Q: What does ML-r²SCAN give for Ba2CBi in C2?
A: The hole mass is 1.0 m0.

Task: estimate the ML-HSE06 result for InTe3Ir3Se8 in R-3.
Answer: hole mass 0.6 m0

Q: What does ML-r²SCAN+rVV10 give for Cs2Hg3Sn2S8 in P2_1/c, #14?
A: The hole mass is 2.5 m0.

Task: estimate the ML-r²SCAN result for CaZn3O4 in Amm2, #38.
Answer: hole mass 2.3 m0

Q: What does ML-r²SCAN+U give for ScUO4 in P2_1/c, #14?
A: The hole mass is 30 m0.

Q: What does ML-r²SCAN+U give for TlBi2SiO6 in R3, #146?
A: The hole mass is 2.8 m0.

Task: estimate the ML-r²SCAN result for BaGa2Fe3Bi3O13 in R3c.
Answer: hole mass 4 m0

Q: What does ML-HSE06 with spin-orbit coupling where it matters, averaged at 300 K, over all directions give for YMgCrS4 in Cm?
A: The avg. m_h* at the HSE06 level is 1.2 m0.

Task: estimate the ML-r²SCAN+U result for BaLaAlTiO6 in F-43m, #216.
Answer: hole mass 1.8 m0

Task: estimate the ML-r²SCAN+U result for Ba2MnTiO6 in C2/c, #15.
Answer: hole mass 3.1 m0

Q: What does ML-r²SCAN give for Cs4WN11O4 in Pc, #7?
A: The hole mass is 26 m0.

Task: estimate the ML-r²SCAN result for TeO2F2 in P4_122, #91.
Answer: hole mass 7 m0